Estimated by a model fitted to DFT

film of hexagonal C(0001) on monoclinic HfTe3(001) by ML-predicted r²SCAN+rVV10 → ideal work of separation (W_sep) 0.29 J m⁻²
rhombohedral perovskite-structured LaAlO3(10−10)–Re(0001) interface by ML-predicted r²SCAN+rVV10 (remark: this method failed a lab check: a work of adhesion's change between two substrates) → separation work 1.2 J m⁻²
film of monoclinic ZrSe3(001) on trigonal Rb2PtC2(10-10) by ML-predicted r²SCAN+rVV10 → ideal work of separation (W_sep) 0.41 J m⁻²
film of hexagonal AuSn(10-11) on orthorhombic SrCaGe(001) by ML-predicted r²SCAN+rVV10 (remark: this method failed a lab check: work of separation) → ideal work of separation (W_sep) 1.64 J m⁻²
Fm-3m Ca(100) on P63/mmc Ru2B3(10-12) by ML-predicted r²SCAN+rVV10 → ideal work of separation (W_sep) 2.68 J m⁻²
film of rutile IrO2(100) on orthorhombic Bi2GeO5(100) by ML-predicted r²SCAN+rVV10 (remark: this method failed a lab check: work of separation) → ideal work of separation (W_sep) 2.69 J m⁻²
film of L12 Ni3Si(110) on cubic TiRu(100) by ML-predicted r²SCAN+rVV10 → ideal work of separation (W_sep) 5.15 J m⁻²
film of orthorhombic Pd2B(010) on anti-Ruddlesden-Popper Ca4P2O(001) by ML-predicted r²SCAN+rVV10 (remark: this method failed a lab check: work of separation) → ideal work of separation (W_sep) 1.9 J m⁻²
Pm-3m YbIn(111) on Fd-3m LaNi2(111) by ML-predicted r²SCAN+rVV10 → ideal work of separation (W_sep) 2.66 J m⁻²
film of tetragonal CoSn2(100) on 1T'-MoTe2(001) by ML-predicted r²SCAN+rVV10 → ideal work of separation (W_sep) 0.57 J m⁻²
film of hexagonal Ho(10-11) on CaFe2O4-type SrY2O4(001) by ML-predicted r²SCAN+rVV10 (remark: this method failed a lab check: work of separation) → ideal work of separation (W_sep) 1.82 J m⁻²
film of trigonal Ti3O(10-10) on rock-salt HoS(100) by ML-predicted r²SCAN+rVV10 → ideal work of separation (W_sep) 2.11 J m⁻²